Q: What does ML-r2SCAN+rVV10 give for Ga3Te3I (Pnma)?
A: The single-crystal elastic constant C66 is 14 GPa.

Q: What does ML-r2SCAN+U give for Rb2SiO8P2 (P2_12_12_1, No. 19)?
A: The single-crystal elastic constant C66 is 21 GPa.

Task: estimate the ML-r²SCAN result for Pt2Ti2Sc (I4/mmm, No. 139).
Answer: single-crystal elastic constant C66 74 GPa

Task: estimate the ML-r²SCAN result for Pt5Zn3 (Cmmm).
Answer: single-crystal elastic constant C66 97 GPa

Task: estimate the ML-r²SCAN result for AlIr4Pt4 (I4/mmm).
Answer: single-crystal elastic constant C66 102 GPa

Q: What does ML-r2SCAN+rVV10 give for Co2VTe6 (C2/m)?
A: The single-crystal elastic constant C66 is 20 GPa.

Task: estimate the ML-r²SCAN result for Al4ZnRu3 (P-1, No. 2).
Answer: single-crystal elastic constant C66 111 GPa

Task: estimate the ML-r²SCAN result for Pd5Ti2Sn3 (C2/m).
Answer: single-crystal elastic constant C66 48 GPa

Task: estimate the ML-r2SCAN+rVV10 result for Pd4Cs7FrBr16 (P4/mmm, No. 123).
Answer: single-crystal elastic constant C66 6 GPa

Q: What does ML-r²SCAN give for Ir5Rh4V4 (I4/m, No. 87)?
A: The single-crystal elastic constant C66 is 181 GPa.

Q: What does ML-r²SCAN give for NiHoB4 (I4/mmm, No. 139)?
A: The single-crystal elastic constant C66 is 158 GPa.

Task: estimate the ML-r²SCAN result for Bi4Li4Hf3 (I-42m, No. 121).
Answer: single-crystal elastic constant C66 39 GPa

Q: What does ML-r2SCAN+rVV10 give for Mg2Cd3SeS4 (I-4m2)?
A: The single-crystal elastic constant C66 is 11 GPa.

Task: estimate the ML-r²SCAN result for ScHfAu4 (P4/mmm).
Answer: single-crystal elastic constant C66 112 GPa

Q: What does ML-r²SCAN give for Cu10Y7Ca (Cmme, No. 67)?
A: The single-crystal elastic constant C66 is 25 GPa.

Q: What does ML-r²SCAN give for Ag2CoAlO4 (P2/m)?
A: The single-crystal elastic constant C66 is 88 GPa.

Q: What does ML-r²SCAN give for Co2Be2Ge (P4/mbm, No. 127)?
A: The single-crystal elastic constant C66 is 89 GPa.

Task: estimate the ML-r²SCAN result for Pd15Cu3In3Sc3Zr (P4/mmm, No. 123).
Answer: single-crystal elastic constant C66 67 GPa

Task: estimate the ML-r²SCAN result for Ni2Zr3Hf (P4mm, No. 99).
Answer: single-crystal elastic constant C66 42 GPa

Task: estimate the ML-r²SCAN result for GaZr10Sb6 (P4_1, No. 76).
Answer: single-crystal elastic constant C66 79 GPa

Q: What does ML-r²SCAN give for WNa5SbS8 (I-4, No. 82)?
A: The single-crystal elastic constant C66 is 8 GPa.

Task: estimate the ML-r2SCAN+rVV10 result for VSrRaSbAs (P4/nmm, No. 129).
Answer: single-crystal elastic constant C66 24 GPa

Q: What does ML-r2SCAN+rVV10 give for PbC10N2H8Cl2 (C2/m, No. 12)?
A: The single-crystal elastic constant C66 is 5 GPa.

Q: What does ML-r²SCAN give for IrCaSiN (P4/nmm, No. 129)?
A: The single-crystal elastic constant C66 is 103 GPa.

Q: What does ML-r²SCAN give for Au3Pd3BeTi2Ta3 (P4mm, No. 99)?
A: The single-crystal elastic constant C66 is 95 GPa.

Task: estimate the ML-r²SCAN result for GaReHf2 (P4/mmm, No. 123).
Answer: single-crystal elastic constant C66 101 GPa

Task: estimate the ML-r2SCAN+rVV10 result for YLaSe2 (Pm, No. 6).
Answer: single-crystal elastic constant C66 55 GPa

Task: estimate the ML-r²SCAN result for SrPd3Al4 (P4/mmm).
Answer: single-crystal elastic constant C66 32 GPa

Task: estimate the ML-r2SCAN+rVV10 result for Ru2Sn2NbMn2Sr2 (P4/nmm, No. 129).
Answer: single-crystal elastic constant C66 58 GPa

Task: estimate the ML-r2SCAN+rVV10 result for HgH22C21N7O12 (C2/c).
Answer: single-crystal elastic constant C66 7 GPa

Q: What does ML-r²SCAN give for ULa2Ag4 (Immm)?
A: The single-crystal elastic constant C66 is 26 GPa.

Task: estimate the ML-r²SCAN result for CuGa4ZnGeS13 (P1, No. 1).
Answer: single-crystal elastic constant C66 18 GPa